# Machine-learning estimates for possibly hypothetical materials (not calculations)

Calculations on the junction between CaSnO3 and LaScO3 (substrate: BaSnO3(001)) with an ML model of a dielectric-dependent hybrid + spin-orbit coupling (remark: this method failed a lab check) yield a conduction band lineup (LaScO3 measured from CaSnO3) of 2.43 eV. Calculations on the junction between β-Al0.25In0.5Ga1.25O3 and β-AlIn0.5Ga0.5O3 (substrate: β-Ga2O3(010)) with an ML model of a dielectric-dependent hybrid + spin-orbit coupling (remark: this method failed a lab check) yield a conduction band lineup (β-AlIn0.5Ga0.5O3 measured from β-Al0.25In0.5Ga1.25O3) of 0.35 eV. Calculations on the junction between NaSbO3 and LaGaO3 (substrate: SrTiO3(001)) with an ML model of a dielectric-dependent hybrid + spin-orbit coupling (remark: this method failed a lab check) yield a conduction band lineup (LaGaO3 measured from NaSbO3) of 3.14 eV. With an ML model of a dielectric-dependent hybrid + spin-orbit coupling, we obtain for β-Al1.25In0.25Ga0.5O3/β-In0.25Ga1.75O3 on β-Al0.25In0.25Ga1.5O3(010) (remark: this method failed a lab check) a conduction band lineup (β-In0.25Ga1.75O3 measured from β-Al1.25In0.25Ga0.5O3) of -0.94 eV. Calculations on BaSnO3/LaSc0.5In0.5O3 on PrScO3(001) with an ML model of a dielectric-dependent hybrid + spin-orbit coupling (remark: this method failed a lab check) yield a conduction band lineup (LaSc0.5In0.5O3 measured from BaSnO3) of 3.59 eV. Calculations on the junction between β-Al1.25Ga0.75O3 and β-Ga2O3 (substrate: β-In0.5Ga1.5O3(010)) with an ML model of a dielectric-dependent hybrid + spin-orbit coupling (remark: this method failed a lab check) yield a conduction band lineup (β-Ga2O3 measured from β-Al1.25Ga0.75O3) of -1.18 eV. With an ML model of a dielectric-dependent hybrid + spin-orbit coupling, we obtain for β-Al1.25In0.25Ga0.5O3/β-Al0.75In0.25GaO3 on β-Al1.5Ga0.5O3(−201) (remark: this method failed a lab check) a conduction band lineup (β-Al0.75In0.25GaO3 measured from β-Al1.25In0.25Ga0.5O3) of -0.25 eV. Calculations on the junction between β-Al0.5In0.25Ga1.25O3 and β-Al0.5In0.5GaO3 (substrate: β-Al1.25Ga0.75O3(−201)) with an ML model of a dielectric-dependent hybrid + spin-orbit coupling (remark: this method failed a lab check) yield a conduction band lineup (β-Al0.5In0.5GaO3 measured from β-Al0.5In0.25Ga1.25O3) of -0.22 eV. Calculations on the junction between β-Al0.5In0.5GaO3 and β-Al1.5Ga0.5O3 (substrate: β-Ga2O3(−201)) with an ML model of a dielectric-dependent hybrid + spin-orbit coupling (remark: this method failed a lab check) yield a conduction band lineup (β-Al1.5Ga0.5O3 measured from β-Al0.5In0.5GaO3) of 1.11 eV. With an ML model of a dielectric-dependent hybrid + spin-orbit coupling, we obtain for the junction between CaTiO3 and BiAl0.25Sc0.75O3 (substrate: KNbO3(001)) (remark: this method failed a lab check) a conduction band lineup (BiAl0.25Sc0.75O3 measured from CaTiO3) of 0.51 eV. Calculations on the junction between Ba0.5Ca0.5Hf0.25Ti0.75O3 and K0.5Na0.5TaO3 (substrate: SrTiO3(001)) with an ML model of a dielectric-dependent hybrid + spin-orbit coupling (remark: this method failed a lab check) yield a conduction band lineup (K0.5Na0.5TaO3 measured from Ba0.5Ca0.5Hf0.25Ti0.75O3) of 0.12 eV. With an ML model of a dielectric-dependent hybrid + spin-orbit coupling, we obtain for the junction between β-Al0.25In0.5Ga1.25O3 and β-AlIn0.5Ga0.5O3 (substrate: β-Ga2O3(−201)) (remark: this method failed a lab check) a conduction band lineup (β-AlIn0.5Ga0.5O3 measured from β-Al0.25In0.5Ga1.25O3) of 0.33 eV.